Calculated results with some random noise added

sapphire (Al2O3), nearest-neighbor pair of a V_Al vacancy and substitutional Mg on the Al sublattice; approximate HSE06 (remark: Mg_Al–v_Al can rearrange into a lower defect); transition level for -1/-2 relative to the VBM 2.05 eV
HfO2 (Pca21), Au(i)(-1), polar orthorhombic; approximate r2SCAN (remark: In r2SCAN a form with the displaced host atom further from the guest, or the host further rearranged, lies up to 0.1 eV below the lowest compact form); diffusion barrier (along [0 0 1]) 0.86 eV
Hf0.5Zr0.5O2 in hafnia's polar orthorhombic form, with Hf and Zr in alternate (001) planes, F-on-O substitution and substitutional W on the Hf site side by side; approximate HSE06 (remark: some electrons of F_O–W_Hf(-2) may be the host's own); ε(-1/-2) referenced to the valence band edge 4.89 eV
wurtzite GaN (P63mc), C on N's site next to Fe on Ga's site; approximate HSE06; binding energy (positive if they attract) (C_N(-1) + Fe_Ga(0) → C_N–Fe_Ga(-1)) 0.12 eV
cubic BN, single Be atom replacing B with a vacancy on the N sublattice as its nearest neighbour; approximate HSE06 (remark: v_N can rearrange into a lower defect); binding energy associated with Be_B(-1) + v_N(+3) → Be_B–v_N(+2) 3.03 eV
4H-SiC (P63mc), Al on Si's site next to Al on Si's site; approximate HSE06; binding energy with the Fermi level at the conduction band's bottom -0.82 eV
Ga2O3, interstitial Mo atom in charge state +2, β-phase, unpaired electrons: 2; approximate HSE06 (remark: In r2SCAN a form with the displaced host atom further from the guest, or the host further rearranged, lies up to 0.3 eV below the lowest compact form); migration energy (along [0 1 0]) 1.42 eV